We used a machine-learned model to estimate what the named method would give for every value below; these are not calculations or measurements. Some random noise has been added.

For one nitrogen atom in place of a host Ge atom at the Zr5Si3/Ge(110) interface (remark: an idealized interface), ML-estimated r2SCAN gives the segregation energy (dopant energy at the best interface site minus that inside the semiconductor) as -2.9 eV.
Based on ML-estimated r2SCAN, the minimum segregation energy (interface minus semiconductor interior, at the most favourable site) for indium occupying one Si site at the interface that Si(111) forms with LaGe (remark: an idealized interface) is estimated at -0.90 eV.
In the case of As on C's site next to interstitial Cl in C (Fd-3m), the binding energy E_b (positive if bound) for neutral pair from neutral constituents from ML-estimated HSE06 is 4.40 eV.
Next is the Br_O-Sn_Zn complex in B4 ZnO, where ML-estimated HSE06 puts the complex binding energy for neutral pair from neutral constituents (energy cost of separating the pair) at about -1.1 eV.
Estimated neutral binding energy (referenced to the two isolated neutral defects, positive if pairing is favoured) for the S monovacancy and substitutional gold on the W site side by side in WS2 monolayer (ML-estimated HSE06): 2.0 eV.
Here the total binding energy (energy released on assembling the neutral cluster from isolated neutral defects) for the vacancy-centred S2Ga2V cluster in elemental silicon-I is given by ML-estimated HSE06 as 7.9 eV.
